PdSb2(111) deposited on hexagonal CdS(10-10); ML-r2SCAN+rVV10; shortest distance across the interface: 2.48 Å
CrB(010) deposited on BaTi2O5(10-1); ML-r2SCAN+rVV10; shortest distance across the interface: 1.83 Å
BAs(110) deposited on KO(110); ML-r2SCAN+rVV10; shortest distance across the interface: 1.52 Å
HfPdSn(110) deposited on Cd2GeAs4(100); ML-r2SCAN+rVV10; shortest distance across the interface: 2.53 Å